crystal; symmetry; case; theory; remark; result
a-Al0.53Lu0.25Y0.22O1.5; -; -; ML-r2SCAN with HSE06's shift; "a learned potential made the glass; this method failed a lab check"; estimated optical band gap (Tauc) 5.6 eV
RhO2 on 4H-SiC(0001); -; -; ML-r2SCAN with HSE06 band edges; this method failed a lab check; electron injection barrier 1.9 eV
BaCO3; Pmmn; N on O's site; ML-r2SCAN with HSE06 band edges; further charges may be stable; ε(+/0) − Ev 0.6 eV
cubic Hf6Ir16Si7 (hafnium iridium silicide); Fm-3m; -; ML-r²SCAN; without LO-TO splitting; top zone-centre optical mode 469 cm⁻¹
orthorhombic TlAsO2; Pbcm; -; ML-r2SCAN+U; -; E_f -1.2 eV per atom
hexagonal RaGeSi3O9; P-6c2; Sr dopant on a Ra site; ML-DD-RSH-CAM; further charges may be stable; acceptor ionization energy (0/-) 7.0 eV
triclinic Cs2NaLiTiTe4; P-1; temperature: 300; ML-r²SCAN; -; Tr(κL)/3 of the isotopically pure material at 300 K (BTE, r2SCAN functional) 0.3 W/m-K
triclinic Li3Ca2SnH3S3O3; P-1; -; ML-HSE06 with spin-orbit coupling where it matters, averaged at 300 K, over all directions; -; average hole effective mass (HSE06) 2.0 m_0
Tb6CoTe2; Pmc21; -; ML-r2SCAN+rVV10; -; plasma frequency 1.6 eV
InBSb2; I-42d; -; ML-GW (G₀W₀@r2SCAN); -; estimated Eg 0.9 eV
trigonal Ca7MnV7Zn7F45 (10-12) surface; P-31c; from the bulk band edges; ML-HSE; -; VBM depth below vacuum 5.2 eV
Ra2SiO4; Pnma; -; ML-r²SCAN; -; shear modulus G 34 GPa
Y4SnTe; C2/c; -; ML-r²SCAN; -; plasma frequency 1.9 eV
monoclinic intermetallic CaLaYb48Zr6; Cm; -; ML-r²SCAN; -; estimated Eg 0.0 eV
amorphous Sn70Ti30 oxide; -; -; ML-r2SCAN+rVV10; a learned potential made the glass; energy of formation -2.2 eV per atom
monoclinic Cs2BaMg2S4 (cesium barium magnesium sulfide); C2/m; -; ML-r2SCAN+rVV10; -; conduction-band effective mass 0.5 m_0
a-TiOxNy (O:N = 62:38); -; -; ML-r2SCAN+rVV10; a learned potential made the glass; energy of formation -2.5 eV per atom
monoclinic Ba6PN; C2/m; -; ML-r²SCAN; -; plasma frequency 1.3 eV
tetragonal Rb2ZnSnS4 (rubidium zinc tin sulfide); I-4; (312)-oriented surface; ML-r2SCAN+rVV10; -; surface formation energy 0.5 J/m2
triclinic Ca5Pt3Se2O17; P-1; -; ML-r²SCAN; -; mh 5 m_0
cubic HfSe2 (hafnium selenide); Fd-3m; (100)-oriented surface, from the bulk band edges; ML-r²SCAN; -; VBM depth below vacuum 5.7 eV
cubic intermetallic Zr10Bi6Mo3W5; F-43m; paired Mo-on-Zr and Zr-on-Mo antisites, charge: 0; ML-r²SCAN; -; formation energy of a close antisite pair 0.7 eV
monoclinic Sc2SiO5; C2/c; -; ML-r²SCAN; -; Tr(κL)/3 of the isotopically pure material at 300 K (BTE, r2SCAN functional) 4 W/m-K
Pt(111) on a ζ-Fe2N-type Mo2C(111) substrate; -; -; ML-r2SCAN+rVV10; this method failed a lab check; interface separation energy 4.1 J/m2